monoclinic YZr11Ti2N15 (space group C2) | ML-r2SCAN | mass density: 6.7 g/cm³